Estimated by a model fitted to DFT

Nb(110) on ReB2(11−20) (rhenium diboride structure) | ML-estimated r²SCAN+rVV10 (remark: this method has passed no lab check, and failed one on pairs that react) | reversible work per unit area to separate the interface into two free surfaces: 5.31 J m⁻²
tetragonal BaWO₄(001)/tetragonal Cu₂WS₄(001) | ML-estimated r²SCAN+rVV10 | work per unit area to separate the interface into two free surfaces: 0.37 J m⁻²
Cmcm YGe(001) on Pnma GeS(100) | ML-estimated r²SCAN+rVV10 (remark: this method failed a lab check: work of separation) | work per unit area to separate the interface into two free surfaces: 0.94 J m⁻²
cubic Mo₃Ga(111)/cubic PrH₂(111) | ML-estimated r²SCAN+rVV10 | work per unit area to separate the interface into two free surfaces: 2.93 J m⁻²